Estimated by a model fitted to DFT

P-6m2 WC(10-10) on P21/m Ir4Si5(001) by ML-estimated r²SCAN+rVV10 => work of interfacial separation 3.67 J/m²
hexagonal NbSe2(0001) on cubic LaPb3(111) by ML-estimated r²SCAN+rVV10 => work of interfacial separation 1 J/m²
Ga(010) on Si-ended CoSi(111) (FeSi structure) by ML-estimated r²SCAN+rVV10 (remark: this method has passed no lab check, and failed one on pairs that react) => work of separation (WoS) 2.93 J/m²
hexagonal Zn(0001) on P-AuBr(001) by ML-estimated r²SCAN+rVV10 (remark: this method failed a lab check: work of separation) => work of interfacial separation 0.33 J/m²
cubic CoAl(110) on cubic LaH2(111) by ML-estimated r²SCAN+rVV10 => work of interfacial separation 2.11 J/m²
hexagonal Hf2S(0001) on hexagonal Pd2Ge(10-10) by ML-estimated r²SCAN+rVV10 => work of interfacial separation 4.18 J/m²
trigonal Sb2Te(0001) on CsCl-type HoHg(100) by ML-estimated r²SCAN+rVV10 => work of interfacial separation 2.31 J/m²
tetragonal TaO2(101) on orthorhombic NiSi(001) by ML-estimated r²SCAN+rVV10 => work of interfacial separation 2.14 J/m²
fcc Th(110) on rhombohedral Pt2Te3(0001) by ML-estimated r²SCAN+rVV10 => work of interfacial separation 1.81 J/m²
P213 PtAl(110) on P-3m1 La2O3(01-11) by ML-estimated r²SCAN+rVV10 (remark: this method failed a lab check: work of separation) => work of interfacial separation 1.62 J/m²
rhombohedral Bi2Te3(0001) on trigonal Mg4Ta2O9(0001) by ML-estimated r²SCAN+rVV10 => work of interfacial separation 0.38 J/m²
fcc Pt(111) on B2 HoRh(110) by ML-estimated r²SCAN+rVV10 => work of interfacial separation 4.13 J/m²
Pm-3m ThTe(100) on P213 CoSi(100) by ML-estimated r²SCAN+rVV10 => work of interfacial separation 3.79 J/m²
L12 ThRh3(110) on cubic MgRh2O4(111) by ML-estimated r²SCAN+rVV10 (remark: this method failed a lab check: work of separation) => work of interfacial separation 3.5 J/m²
cubic TiW(100) [bcc (100)] on tetragonal Sr2ZnN2(001) by ML-estimated r²SCAN+rVV10 (remark: this method failed a lab check: work of separation) => work of interfacial separation 1.63 J/m²
hexagonal Ni3N(0001) on fcc Ag(100) by ML-estimated r²SCAN+rVV10 => work of interfacial separation 2.95 J/m²
cubic CoSi2(111) on cubic GaP(111)B by ML-estimated r²SCAN+rVV10 (remark: this method failed a lab check: work of separation) => work of interfacial separation 1.84 J/m²
Al(001)/Si2N2O(110) (sinoite type) by ML-estimated r²SCAN+rVV10 (remark: this method failed its lab check) => work of separation (WoS) 1.58 J/m²
fcc Ag(111) on monoclinic TiO(001) by ML-estimated r²SCAN+rVV10 => work of interfacial separation 1.79 J/m²
413 MAX phase AlTi4N3(0001) on A15 Nb3Au(110) by ML-estimated r²SCAN+rVV10 => work of interfacial separation 4.47 J/m²
hexagonal Cd(10-10) on cubic CrN(100) by ML-estimated r²SCAN+rVV10 (remark: this method failed a lab check: work of separation) => work of interfacial separation 0.99 J/m²
Fm-3m PmPo(100) on Fm-3m MnS(100) by ML-estimated r²SCAN+rVV10 (remark: this method failed a lab check: work of separation) => work of interfacial separation 0.91 J/m²
I4/mmm Pt2Si(112) on Pnma P2O5(100) by ML-estimated r²SCAN+rVV10 (remark: this method failed a lab check: work of separation) => work of interfacial separation 0.2 J/m²
rhombohedral HgIn(01-12) on fcc Ag(110) by ML-estimated r²SCAN+rVV10 => work of interfacial separation 1.67 J/m²
orthorhombic SrSn(111) on tetragonal Bi2O2Se(101) by ML-estimated r²SCAN+rVV10 (remark: this method failed a lab check: work of separation) => work of interfacial separation 0.95 J/m²
MAX-phase Ti2GaN(0001) on cubic Nb3Pt(110) by ML-estimated r²SCAN+rVV10 => work of interfacial separation 5.06 J/m²
Pm-3m Ni3Si(111) on R3m MoS2(0001) by ML-estimated r²SCAN+rVV10 (remark: this method failed a lab check: work of separation) => work of interfacial separation 1.09 J/m²
Sb(0001) on VN(110) (rock salt structure) by ML-estimated r²SCAN+rVV10 (remark: this method has passed no lab check, and failed one on pairs that react) => work of separation (WoS) 1.26 J/m²
α-Ga(111) on MAX-phase Ti2GaN(0001) by ML-estimated r²SCAN+rVV10 => work of interfacial separation 3.95 J/m²
CsCl-type NdZn(110) on tetragonal V8N(100) by ML-estimated r²SCAN+rVV10 => work of interfacial separation 3.27 J/m²
tetragonal FePt(001) on tetragonal YSi2(101) by ML-estimated r²SCAN+rVV10 => work of interfacial separation 4.69 J/m²
Au(111)/MoB2(01−12) (rhombohedral MoB2 type) by ML-estimated r²SCAN+rVV10 (remark: this method has passed no lab check, and failed one on pairs that react) => work of separation (WoS) 2.83 J/m²